Machine-learning estimates for possibly hypothetical materials (not first-principles results).

[ML-r2SCAN meta-GGA] Ga2Y5 [Ibam]: interband ε2 (0.5 eV) = 48
[ML-r2SCAN meta-GGA] Ga4Sc3Zn2 [C2/m]: interband ε2 (0.5 eV) = 35